Approximate values from a learned model for real and hypothetical materials (not calculations).

* Rb6Mg2Nb3Br18F4 (space group P-3m1, No. 164): ML-r2SCAN (remark: without LO-TO splitting) top zone-centre optical mode 515 cm^-1
* Al0.75Ga0.25As0.625Sb0.375/InAs0.9375Sb0.0625 on GaAs(001): ML-HSE06+SOC (remark: this method failed a lab check) conduction band offset ΔE_c (positive if lower in Al0.75Ga0.25As0.625Sb0.375) -0.8 eV
* MgBe7O8 (space group R-3c, No. 167): ML-HSE06 ion-clamped dielectric constant 2.9
* film of MoSi2(001) [I4/mmm] on Li3P(0001) [P6_3/mmc]: ML-r²SCAN+rVV10 with HSE06 band edges (remark: this method failed a lab check) n-type Schottky barrier 0.3 eV
* Ba2RuC18H18Br6 (space group Fdd2, No. 43): ML-r²SCAN+rVV10 enthalpy of formation -0.4 eV per atom
* RaSrGe3O8 (space group Pbca, No. 61): ML-HSE06 with spin-orbit coupling where it matters, over all directions CBM effective mass 0.4 m₀
* interface of Zn0.6875Cd0.3125Se with GaAs (substrate: GaAs(001)): ML-HSE06+SOC (remark: this method failed a lab check) valence band offset ΔE_v (positive if lower in GaAs) -0.8 eV
* Ag2Ga4Al (space group R-3m, No. 166), (0001) face: ML-LDA specific surface energy 0.8 J/m^2